Machine-learning estimates, not calculations

compound & symmetry & system & functional & result \\
\hline
4H-silicon carbide & - & Na$_{\mathrm{i}}$-Sc$_{\mathrm{Si}}$ pair & estimated HSE & binding energy of the complex ((Sc$_{\mathrm{Si}}$–Na$_{\mathrm{i}}$)$^{•}$ from Sc$_{\mathrm{Si}}^{×}$ + Na$_{\mathrm{i}}^{•}$, positive = bound) 0.46 eV \\
monoclinic ZrO2 & P21/c & Lu on Zr's site next to interstitial H & ML-HSE & binding energy of the complex ((Lu$_{\mathrm{Zr}}$–H$_{\mathrm{i}}$)$^{×}$ from Lu$_{\mathrm{Zr}}$′ + H$_{\mathrm{i}}^{•}$, positive = bound) 0.35 eV \\
ferroelectric orthorhombic hafnium oxide & - & H$_{\mathrm{i}}$-W$_{\mathrm{Hf}}$ pair & surrogate HSE & binding energy of the complex ((W$_{\mathrm{Hf}}$–H$_{\mathrm{i}}$)$^{•••}$ from W$_{\mathrm{Hf}}^{••}$ + H$_{\mathrm{i}}^{•}$, positive = bound) -0.07 eV \\
gallium arsenide & - & N$_{\mathrm{i}}$-Mg$_{\mathrm{Ga}}$ pair & ML-estimated HSE & binding energy of the complex (Fermi energy at mid-gap, positive = bound) 0.4 eV \\
aluminum nitride & - & W$_{\mathrm{Al}}$-P$_{\mathrm{Al}}$ pair & surrogate HSE & binding energy of the complex ((P$_{\mathrm{Al}}$–W$_{\mathrm{Al}}$)$^{••••}$ from P$_{\mathrm{Al}}^{••}$ + W$_{\mathrm{Al}}^{••}$, positive = bound) -1.75 eV \\
zinc-blende boron nitride & - & Nb$_{\mathrm{B}}$-Hf$_{\mathrm{B}}$ pair & surrogate HSE & binding energy of the complex (Fermi energy at the valence band edge, positive = bound) -0.94 eV \\
rutile SnO2 & P42/mnm & Hf on Sn's site next to a vacancy of O & estimated HSE & binding energy of the complex ((Hf$_{\mathrm{Sn}}$–V$_{\mathrm{O}}$)$^{×}$ from Hf$_{\mathrm{Sn}}^{×}$ + V$_{\mathrm{O}}^{×}$, positive = bound) -0.3 eV \\
cubic diamond (carbon) & - & O$_{\mathrm{C}}$-Ba$_{\mathrm{C}}$ pair & ML-estimated HSE & binding energy of the complex ((Ba$_{\mathrm{C}}$–O$_{\mathrm{C}}$)$^{×}$ from Ba$_{\mathrm{C}}^{×}$ + O$_{\mathrm{C}}^{×}$, positive = bound) 6.08 eV \\
bixbyite indium oxide & - & interstitial vanadium atom neighboring fluorine at the oxygen position & ML-estimated HSE & binding energy of the complex ((F$_{\mathrm{O}}$–vanadium$_{\mathrm{i}}$)$^{••••}$ from F$_{\mathrm{O}}^{•}$ + vanadium$_{\mathrm{i}}^{•••}$, positive = bound) -1.03 eV \\
zinc-blende GaSb & F-43m & Hf on Ga's site next to Te on Sb's site & surrogate HSE & binding energy of the complex ((Hf$_{\mathrm{Ga}}$–Te$_{\mathrm{Sb}}$)$^{×}$ from Hf$_{\mathrm{Ga}}^{•}$ + Te$_{\mathrm{Sb}}^{•}$ + 2 e⁻, positive = bound) 0.19 eV \\
cubic yttrium oxide & Ia$\bar{3}$ & interstitial vanadium atom neighboring titanium at the yttrium position & ML-HSE & binding energy of the complex ((Ti$_{\mathrm{Y}}$–vanadium$_{\mathrm{i}}$)′′ from Ti$_{\mathrm{Y}}$′ + vanadium$_{\mathrm{i}}$′, positive = bound) 0.74 eV \\
zinc oxide & - & V$_{\mathrm{O}}$-P$_{\mathrm{Zn}}$ pair & ML-HSE & binding energy of the complex ((P$_{\mathrm{Zn}}$–V$_{\mathrm{O}}$)$^{•••••}$ from P$_{\mathrm{Zn}}^{•••}$ + V$_{\mathrm{O}}^{••}$, positive = bound) -2.07 eV \\